The following values are all machine-learning estimates of the named functional's results, rather than calculations or measurements. Some random noise has been added.

For a system consisting of a layer of Au(111) on a substrate of SrF2(111) (fluorite structure) with 1/2 ML of H sandwiched between them (remark: not checked against measurements), the estimated r2SCAN work of adhesion (energy per area to part the interface into relaxed surfaces, leaving the impurity where the energy is lower) is 0.02 J/m².
If you need the impurity-modified work of separation for a film of Rh(001) on ScPO4(100) (zircon structure) with 7.0e14 atoms/cm² of N at the interface (remark: this method failed a lab check: a work of adhesion's change between two substrates), estimated r2SCAN+rVV10 gives 0.9 J/m2.
In the case of an interface holding Cl at a dose of 9.9e14 cm^-2 between TiN(001) and rhombohedral perovskite-type LaAlO3(11-20) (remark: not checked against measurements), the work of adhesion (energy per area to part the interface into relaxed surfaces, leaving the impurity where the energy is lower) from estimated r2SCAN is 0.26 J/m2.
Evaluating the separation energy per unit area (after relaxation, impurity kept on the side that minimizes the energy) for Ni(111) on spinel-type ZnAl2O4(001) with 1.1e15 O atoms per square centimetre between them (remark: this method failed a lab check: a work of adhesion's change between two substrates) with estimated r2SCAN+rVV10 gives 1.0 J/m2.
Note that the estimated r2SCAN+rVV10 work of separation (relaxed separated slabs minus the joined interface, per unit area, with the impurity on its preferred side) for Sn(100)/Nb-ended Nb2AlC(0001) (211 MAX structure) with Si at 6.0 atoms per nm² between film and substrate (remark: this method has passed no lab check, and failed one on pairs that react) is about 2.1 J/m².
The short answer is that the estimated r2SCAN impurity-modified work of separation for a layer of Sb(0001) on a substrate of MnP-type NiGe(011) with B at 9.1 atoms per nm² sandwiched between them (remark: not checked against measurements) is 0.3 J/m2.
Evaluating the separation energy per unit area (after relaxation, impurity kept on the side that minimizes the energy) for an overlayer of Re(0001) on HfO2(101) (tetragonal zirconia structure) with 11.1 atoms/nm² of Cl at the buried interface (remark: this method failed a lab check: a work of adhesion's change between two substrates) with estimated r2SCAN+rVV10 gives 0.87 J/m2.
Estimated r2SCAN relaxed work of separation for the Sc(0001)-on-TaN-ended ε-Fe2N-type Ta2N(11-21) interface carrying an amount of Cl equivalent to 0.91 ML (remark: not checked against measurements): 0.4 J/m2.
For an interface holding an amount of N equivalent to 2/3 ML between Cu3Au(111) and TiSi2(111) (C49 structure) (remark: this method has passed no lab check, and failed one on pairs that react), the estimated r2SCAN+rVV10 work of separation is 1.3 J/m2.
According to estimated r2SCAN, the interfacial work of separation for Rh(111) deposited over 4.8e14 atoms/cm² of Si on rock salt-type MgO(110) (remark: not checked against measurements) equals 2.5 J/m2.
Property: work of separation (relaxed separated slabs minus the joined interface, per unit area, with the impurity on its preferred side); system: the Sc(0001)/W2C(111) (ζ-Fe2N structure) boundary decorated with 12.2 atoms/nm² of B (remark: this method has passed no lab check, and failed one on pairs that react); estimated r2SCAN+rVV10 value: 3.52 J/m².
What does estimated r2SCAN+rVV10 give for the relaxed work of adhesion of an interface holding an amount of Cl equivalent to 0.58 ML between Ta(110) and LiYF4(101) (scheelite structure) (remark: this method failed a lab check: a work of adhesion's change between two substrates)? 0.3 J/m2.
Method: estimated r2SCAN; property: relaxed film-substrate work of separation; structure: Ir(111) on tetragonal zirconia-type HfO2(101) with Mn impurities at 2.2e14 cm⁻² between them (remark: not checked against measurements); value: 0.9 J/m².
